Properties predicted by machine learning for known or invented materials (not simulated directly)

TaZnFe3Co7 (Pm); ML-r2SCAN meta-GGA; Im ε_inter at ħω = 1.25 eV 37.2
Au1 Ba1 La1 Se2 Te1 (Cmcm, no. 63); ML-r2SCAN+rVV10 shifted to the HSE06 gap; refractive index at 589 nm 3.05
C2 Sn1 V4 (Cmcm, no. 63); ML-r2SCAN meta-GGA (remark: probably metallic, and in good metals electrons carry most of the heat); minimum lattice contribution to the thermal conductivity 1.44 W/(m·K)
La2 O6 S9 Tb1 Ti6 (R-3m, no. 166); ML-r2SCAN+U (remark: 4f levels left out); predicted direct-gap volume deformation potential a_V 0.51 eV